# Output of a DFT surrogate

potassium lead tin telluride K2PbSnTe4 in I-42m, (110)-oriented surface; ML-r²SCAN+rVV10; surface energy γ 0.30 J/m2
Bi6WO12 in R-3, Bi and W on each other's sites, charge: 0; ML-r²SCAN; energy cost of swapping two nearby atoms 1.39 eV
amorphous Si32.1B5.2O43.9N18.8; ML-r²SCAN+rVV10 (remark: a learned potential made the glass); density (d) 2.41 g/cm3
CuFeHf6O3P in R3m; ML-GGA-PBEsol; electron-phonon resistivity at 300 K 102 uOhm cm
Sc2PtGe in P3m1, (11-20) surface; ML-RPBE; energy of oxygen adsorption with the revised Perdew–Burke–Ernzerhof (RPBE) functional -2.38 eV
Bi2Mo3O12 (dibismuth trimolybdenum dodecaoxide) in P2_1/c, C interstitial; an ML model of the study of a defect (r²SCAN, against HSE06's band edges) (remark: further charges may be stable); E_form (mid-gap Fermi level, growth conditions favoring the defect) 0.98 eV
Cr9Ga2Pd12PtSr6 in R3m; ML-HSE06; estimated band gap Eg 0.00 eV
Nb2VO4 in Pnnm; ML-r²SCAN+U; estimated band gap Eg 0.78 eV
Cu-Sn-Pd-Au compound CuSn12Pd10Au in P1; ML-r²SCAN; ΔEf -0.39 eV/atom
As2BaMg2O8 in R-3; ML-r²SCAN; εs 10.0
GeO8Sc4 in I4/mmm; ML-r²SCANh; clamped-ion dielectric permittivity ε(∞) 3.86
CuPSiTi in P4/nmm; ML-r²SCAN; ΔEf -0.63 eV/atom
Sr-La-Pd compound SrLa2Pd in Cmcm; ML-r²SCAN; estimated band gap Eg 0.00 eV
Li2GeO3 (lithium metagermanate) in Cmc2_1, (100)-oriented surface, from the bulk band edges; ML-HSE06; IP 7.38 eV
Mn-Pd-Bi compound Mn2PdBi2 in P3m1; ML-r²SCAN; electron-phonon resistivity at 300 K 38.7 uOhm cm
C-ended MoC(0001)–CuAu(101) interface; ML-r²SCAN+rVV10 (remark: this method failed a lab check); work of separation (WoS) 3.38 J/m2
nickel molybdenum selenide Ni2Mo3Se11 in P-1, (001)-oriented surface; ML-r²SCAN+U+rVV10; IP 5.34 eV
Al0.125In0.875As/Ga0.625In0.375P heterojunction, (001) orientation, at the in-plane lattice constant of InAs0.5625Sb0.4375; ML-HSE06 + SOC (remark: this method failed a lab check); conduction band offset ΔEc (positive if lower in In0.875Al0.125As) 0.24 eV
gallium ruthenium oxide GaRuO3 in Imma; ML-HSE06; estimated band gap Eg 1.45 eV
Cs3GdNb2O8 in P-3m1; ML-r²SCAN; hole effective mass mh* 7.0 mₑ
titanium molybdenum carbide TiMo2C3 in P-6m2; ML-r²SCAN; modulus of rigidity 228 GPa
MoO9TeY4 in P2/m; ML-r²SCAN; direction-averaged phonon thermal conductivity of the isotopically pure crystal at room temperature from the Boltzmann transport equation with r2SCAN 3.7 W m⁻¹ K⁻¹
Be4CoRuSeU in I4mm; ML-r²SCAN; modulus of rigidity 59 GPa
CoZn2 in I4/mmm; ML-r²SCAN; ħω_p 4.88 eV
amorphous Al-Mg-Si-O (cation ratio Al:Mg:Si = 51:37:12); ML-r²SCAN (remark: a learned potential made the glass); estimated band gap including tail states 3.90 eV
amorphous Zr68Ti29Ta3 oxide; ML-r²SCAN+rVV10 (remark: a learned potential made the glass); formation energy per atom -3.55 eV/atom
CaTa2O6 (calcium metatantalate) in Pbcn, In interstitial; an ML model of the study of a defect (r²SCAN, against HSE06's band edges) (remark: further charges may be stable); E_form (mid-gap Fermi level, growth conditions favoring the defect) 1.24 eV
hexagonal Ti3SiC2(0001)/hexagonal BN(0001) junction; ML-r²SCAN+rVV10 (remark: this method failed a lab check); work of interfacial separation 1.05 J/m2
amorphous Mg62Zn36Zr2 oxide; ML-r²SCAN (remark: a learned potential made the glass); static relative permittivity 11.0
Mn2Se3Si in Cc; an ML model of an optimally tuned hybrid with spin-orbit coupling; estimated band gap Eg 2.37 eV
PbF4 in I41/a; ML-r²SCAN+U; hole effective mass mh* 11.3 mₑ
Mo(100)/MoSSe monolayer (Se side down) junction; ML-r²SCAN+rVV10 with HSE06 band edges (remark: this method failed a lab check); n-SBH 0.82 eV